We used a machine-learned model to estimate what the named method would give for every value below; these are not calculations or measurements. Some random noise has been added.

If surrogate hybrid DFT (HSE06) is used for a Mo substitutional paired with an interstitial Cu atom in diamond cubic silicon (Fd-3m, No. 227), the resulting pairing energy for neutral pair from neutral constituents (positive means attraction) is about 1.7 eV.
The surrogate hybrid DFT (HSE06) prediction for the binding energy (positive if they attract) (between neutral defects) of F on Si's site next to interstitial Pt in zinc-blende SiGe (F-43m, an ordered alloy) is 2.4 eV.
Modelling Co at a substitutional site neighboring interstitial Nb in diamond cubic silicon (Fd-3m, No. 227) with surrogate hybrid DFT (HSE06), one finds that the binding energy Eb for neutral pair from neutral constituents (positive if bound) is about 2.3 eV.
Modelling gold at an interstitial site trapped by a dopant-vacancy complex of composition Te4V in diamond-cubic germanium (Fd-3m) with surrogate hybrid DFT (HSE06), one finds that the attachment energy (one extra neutral interstitial joining a neutral cluster, positive if bound) is about 1.7 eV.
Property: interstitial trapping energy (energy before capture minus energy after, neutral charge states throughout); system: the Cu_i defect trapped by the Se2V complex in diamond cubic Si (Fd-3m); surrogate hybrid DFT (HSE06) value: about 2.8 eV.
As for the beryllium–iron complex (Be_Si–Fe_Si) in diamond cubic Si, the E_bind (neutral defects, energy released on pairing) with surrogate hybrid DFT (HSE06) comes out at 0.5 eV.
The surrogate hybrid DFT (HSE06) value of the pair binding energy (neutral pair from neutral constituents, positive = bound) for C on Si's site next to Na on Si's site in zinc-blende SiGe (F-43m, an ordered alloy) is 0.5 eV.
Surrogate hybrid DFT (HSE06) complex binding energy (energy cost of separating the pair) for neutral defects for the titanium–palladium complex (Ti_Ge–Pd_i) in diamond-cubic Ge: about 1.23 eV.
Checked the surrogate hybrid DFT (HSE06) Eb for neutral pair from neutral constituents (positive = bound) for Au on Ge's site next to interstitial O in zinc-blende SiGe (F-43m, an ordered alloy) and got about 0.8 eV.
Surrogate hybrid DFT (HSE06) incremental binding energy (separate cluster and interstitial minus the combined complex, all neutral) for tungsten at an interstitial site bound to a complex of one vacancy and one Al on adjoining lattice sites in diamond-cubic Ge (Fd-3m): 2.5 eV.
For the stepwise interstitial binding energy of germanium (Ge) containing an extra fluorine atom between lattice sites attached to a vacancy whose nearest neighbours include four Sn (remark: all defects neutral), surrogate hybrid DFT (HSE06) yields 1.34 eV.
If surrogate hybrid DFT (HSE06) is used for a P–Cr defect pair (P_{Ge}–Cr_{Si}) in zinc-blende SiGe (an ordered alloy), the resulting pair binding energy (energy cost of separating the pair) for neutral pair from neutral constituents is 1.87 eV.
Here the pairing energy (positive if bound) for neutral defects for Mo on Ge's site next to interstitial C in diamond-cubic Ge (Fd-3m) is given by surrogate hybrid DFT (HSE06) as 2.7 eV.
